Task: estimate the ML-r²SCAN+rVV10 result for AuIrS2 (P63/mmc, no. 194) (temperature: 300).
Answer: isotope-pure κph at T = 300 K, averaged over directions (BTE, r2SCAN) 44 W/m·K